Within ML-r2SCAN meta-GGA, the scandium copper nickel carbide Sc6Cu3Ni9C7 (P4/mmm) is found to have a ρ(300 K) of 39.2 μΩ·cm.
Within ML-PBEsol+SOC, Mn2HfN3 (Immm) is found to have a ρ(300 K) of 58 μΩ·cm.
the Ca-Pd-Cd compound Ca2Pd2Cd (C2/c) was studied in ML-r2SCAN meta-GGA, where its ρ(300 K) equals 13.0 μΩ·cm.
Within ML-r2SCAN meta-GGA, the lanthanum indium carbide La9In3C2 (P-3m1) is found to have a ρ(300 K) of 148 μΩ·cm.
the Ba-Pd-Pt compound Ba3Pd2Pt2 (Cm) was studied in ML-GGA-PBEsol, where its ρ(300 K) equals 43.5 μΩ·cm.
Within ML-r2SCAN meta-GGA, Zr3GeC (Cmcm) is found to have a ρ(300 K) of 32.2 μΩ·cm.
Ca3ZnO (Pm-3m) was studied in ML-r2SCAN meta-GGA, where its ρ(300 K) equals 25.4 μΩ·cm.
Within ML-GGA-PBEsol, Ti2IrPd (P4/mmm) is found to have a ρ(300 K) of 27.5 μΩ·cm.
Mn2CoB4 (Pmmm) was studied in ML-GGA-PBEsol, where its ρ(300 K) equals 29.4 μΩ·cm.
the Zr-Cu-Rh-W compound Zr3Cu6Rh2W (Amm2) was studied in ML-r2SCAN meta-GGA, where its ρ(300 K) equals 50 μΩ·cm.
Within ML-r2SCAN meta-GGA, CuTiSnS4 (Imma) is found to have a ρ(300 K) of 88 μΩ·cm.
Within ML-r2SCAN meta-GGA, Hf6Si2Ca (P-62m) is found to have a ρ(300 K) of 62 μΩ·cm.
Within ML-r2SCAN meta-GGA, Sc8InFe9Si3Rh3 (Imma) is found to have a ρ(300 K) of 82 μΩ·cm.
Within ML-r2SCAN meta-GGA, Hf4GeC2 (Cmcm) is found to have a ρ(300 K) of 32.6 μΩ·cm.
Within ML-r2SCAN meta-GGA, the potassium niobium sulfide KNb6S8 (P1) is found to have a ρ(300 K) of 254 μΩ·cm.
Within ML-GGA-PBEsol, the Tm-Mo compound Tm3Mo (R-3m) is found to have a ρ(300 K) of 78 μΩ·cm.
RuTe3Ga2 (P6222) was studied in ML-r2SCAN meta-GGA, where its ρ(300 K) equals 83 μΩ·cm.
Within ML-r2SCAN meta-GGA, the Nb-Ru-Au compound Nb2RuAu (I4/mmm) is found to have a ρ(300 K) of 17.9 μΩ·cm.
Within ML-r2SCAN meta-GGA, ErCoTl (P-62m) is found to have a ρ(300 K) of 89 μΩ·cm.
the Zr-Nb-In compound Zr3Nb20In (P4/mmm) was studied in ML-r2SCAN meta-GGA, where its ρ(300 K) equals 62 μΩ·cm.
Within ML-r2SCAN meta-GGA, the Y-Sc-Ru-Pd compound YScRuPd (Cm) is found to have a ρ(300 K) of 14.5 μΩ·cm.
Within ML-r2SCAN meta-GGA, Zr8O5 (P-4m2) is found to have a ρ(300 K) of 89 μΩ·cm.
the Er-Cu-Sn compound ErCuSn (I4/mmm) was studied in ML-r2SCAN meta-GGA, where its ρ(300 K) equals 22.7 μΩ·cm.
Within ML-PBEsol+SOC, Ni7P8Pt8Au (P-62m) is found to have a ρ(300 K) of 58 μΩ·cm.